# Output of a DFT surrogate for possibly hypothetical materials (not simulated directly)

(21-31)-oriented CoRu3B2 surface [P6/mmm]; ML-r²SCAN; workfunction 4.81 eV
(1 1 0)-oriented Fe6O surface [Fddd]; ML-GGA-PBEsol; workfunction 4.39 eV
(10-10)-oriented Nb6AlGa2Cu9 surface [P3]; ML-r²SCAN; workfunction 4.39 eV
(0001)-oriented Lu2Zr3Si3 surface [P6_3/mcm]; ML-r²SCAN; workfunction 2.95 eV
(30-32)-oriented Sc6TcBi2 surface [P-62m]; ML-r²SCAN; workfunction 3.26 eV
(10-11)-oriented Fe3CoSi4 surface [P3_1]; ML-r²SCAN; workfunction 4.74 eV
Zr2Ge3 [R32], (0001) surface; ML-r²SCAN; workfunction 4.36 eV
Sc2Ni2Cu [Immm], (001) surface; ML-r2SCAN+rVV10; workfunction 2.78 eV
Y2Nd3 [P4/m], (310) surface; ML-r²SCAN; workfunction 3.06 eV
Zr3MoN5 [P2/m], (100) surface; ML-GGA-PBEsol; workfunction 3.49 eV
Y6TlAg7Pd8 [Cmce], (041) surface; ML-GGA-PBEsol; workfunction 3.83 eV
CaLaIn2 [Fm-3m], (110) surface; ML-r²SCAN; workfunction 3.21 eV
(0 0 1)-oriented CaCuAuSi2 surface [I-4m2]; ML-GGA-PBEsol; workfunction 3.78 eV
LiZr2As3 [P-4m2], (110) surface; ML-r2SCAN+rVV10; workfunction 4.24 eV
(1 1 1)-oriented MgRhSi2 surface [Cmcm]; ML-r²SCAN; workfunction 4.24 eV
Ir2NbGa [P4/nmm], (113) surface; ML-r²SCAN; workfunction 4.61 eV